Machine-learning estimates, not calculations

monoclinic HfO2 [P21/c], As replacing an O atom next to a Ta atom occupying a Hf site | ML-predicted HSE06 (remark: shallow levels aren't counted) | ε(+2/0) above the valence band maximum: 2.11 eV
α-quartz SiO2, P on the Si sublattice paired with I on the O sublattice at nearest-neighbour distance | surrogate HSE06 (remark: shallow levels aren't counted) | (+2/0) level measured from the valence band maximum: 3.94 eV
crystalline InGaZnO4, with Ga and Zn ordered in rows, complex of one Ge atom in place of a host Zn atom and the O-on-In substitution at nearest-neighbour separation | ML-predicted HSE06 (remark: shallow levels aren't counted) | location of ε(+3/+2) above the valence band edge: 1.33 eV
3C-SiC, one Cl atom in place of a host C atom directly beside substitutional Pt on the C site | surrogate HSE06 (remark: shallow levels aren't counted) | ε(+4/+3) − E_V: 0.05 eV
wurtzite AlN, Na_Al-Ti_Al complex | ML-predicted HSE06 (remark: shallow levels aren't counted) | thermodynamic charge transition level (0/-1) from the valence band: 1.22 eV
Hf0.5Zr0.5O2 in hafnia's polar orthorhombic form, with Hf and Zr in alternate (001) planes, substitutional P on the O site next to Ge occupying one Zr site | estimated HSE06 (remark: shallow levels aren't counted) | +7/+5 thermodynamic level (from VBM): 1.14 eV
zinc-blende BAs, nearest-neighbor pair of interstitial N and Y replacing a B atom | ML-HSE06 (remark: shallow levels aren't counted) | transition level for +1/0 relative to the VBM: 0.41 eV
zincite (ZnO), substitutional Ga on the Zn site immediately neighbouring interstitial Ni | ML-HSE06 (remark: shallow levels aren't counted) | (+2/+1) level measured from the valence band maximum: 1.66 eV
A-type La2O3, nearest-neighbour configuration of Cl at a site normally held by O and one F atom in place of a host O atom | ML-estimated HSE06 (remark: shallow levels aren't counted) | +2/0 thermodynamic level (from VBM): 4.82 eV
beta-Si3N4 [P63/m], Sn substituting for Si directly beside the Zr-on-Si substitution | surrogate HSE06 (remark: shallow levels aren't counted) | thermodynamic 0/-2 level above the valence band: 3.99 eV
HfSiO4 [I41/amd], N_O-Sr_Hf complex | ML-HSE06 (remark: shallow levels aren't counted) | ε(-2/-3) − E_V: 3.89 eV
hexagonal GaN, Sr at a Ga site next to a Zn_Ga substitution | ML-predicted HSE06 (remark: shallow levels aren't counted) | 0/-1 level relative to the VBM: 0.64 eV
β-Ga2O3, interstitial Li and a single Sr atom replacing Ga on neighbouring sites | ML-HSE06 (remark: shallow levels aren't counted) | +1/0 charge-state transition energy above the VBM: 0.62 eV
rutile GeO2 [P42/mnm], In on Ge's site next to Si on Ge's site | estimated HSE06 (remark: shallow levels aren't counted) | energy of the +1/0 transition above the valence band top: 0.04 eV
diamond, substitutional Ag on the C sublattice next to a C vacancy | surrogate HSE06 (remark: shallow levels aren't counted) | ε(-1/-2) − E_V: 3.33 eV
θ-Al2O3, substitutional Sn on the Al site in the first coordination shell of Te substituting for O | ML-estimated HSE06 (remark: shallow levels aren't counted) | transition level above valence band (+2/+1): 1.02 eV